* monoclinic calcium lanthanum protactinium nitride (Ca$_{2}$LaPaN$_{4}$) (P2/m): ML-r2SCAN shifted to the HSE06 gap α$_{direct}$ at λ = 589 nm 0.5 per μm
* MnSb4SeS6 (C2/m): ML-r2SCAN+rVV10 shifted to the HSE06 gap α$_{direct}$ at λ = 589 nm 29.7 per μm
* triclinic potassium sodium chloride (KNaCl$_{6}$) (P-1): ML-r2SCAN+rVV10 shifted to the HSE06 gap α$_{direct}$ at λ = 589 nm 0.0 per μm
* monoclinic Rb$_{2}$CdAt$_{4}$ (P2$_{1}$/c): ML-r2SCAN+rVV10 shifted to the HSE06 gap α$_{direct}$ at λ = 589 nm 0.0 per μm
* rhombohedral PbPoS$_{3}$ (R3c): ML-r2SCAN+rVV10 shifted to the HSE06 gap α$_{direct}$ at λ = 589 nm 7.6 per μm
* monoclinic Ba$_{2}$Gd$_{2}$O$_{2}$Se$_{3}$ (C2/m): ML-r2SCAN shifted to the HSE06 gap α$_{direct}$ at λ = 589 nm 0.0 per μm
* Rb2CaSiO4 (Pca21): ML-r2SCAN shifted to the HSE06 gap with spin–orbit coupling α$_{direct}$ at λ = 589 nm 0.0 per μm
* rhombohedral cobalt zirconium fluoride (CoZrF$_{6}$) (R-3): ML-r2SCAN+U shifted to the HSE06 gap α$_{direct}$ at λ = 589 nm 0.0 per μm
* tetragonal RbICl$_{4}$ (I4/mcm): ML-r2SCAN+rVV10 shifted to the HSE06 gap α$_{direct}$ at λ = 589 nm 0.0 per μm
* orthorhombic copper gallium selenide (CuGa$_{3}$Se$_{5}$) (C222): ML-r2SCAN+rVV10 shifted to the HSE06 gap α$_{direct}$ at λ = 589 nm 3.4 per μm
* monoclinic Ge$_{2}$Te$_{5}$ (C2/m): ML-r2SCAN+rVV10 shifted to the HSE06 gap α$_{direct}$ at λ = 589 nm 55.7 per μm
* YCl3·6H2O (P2/c): ML-r2SCAN+rVV10 shifted to the HSE06 gap α$_{direct}$ at λ = 589 nm 0.0 per μm